{"compound": "orthorhombic Co₃Gd₁₂Po₂At₁₅", "space_group": "Pmma", "method": "ML-r2SCAN+rVV10", "predicted band gap [eV]": 0.07}
{"compound": "monoclinic HgCd₁₅Te₉O₇", "space_group": "Pc", "method": "ML-r2SCANh", "remark": "without LO-TO splitting", "highest Γ-point phonon frequency [cm⁻¹]": 463}
{"compound": "monoclinic NbCa₂Li₃N₄", "space_group": "C2/c", "system": "(100) surface, from the bulk band edges", "method": "ML-r2SCAN", "valence band maximum below the vacuum level [eV]": 3.07}
{"compound": "Ba3Ta2WO9", "space_group": "P-3m1", "method": "ML-r2SCAN+U", "shear modulus μ [GPa]": 97}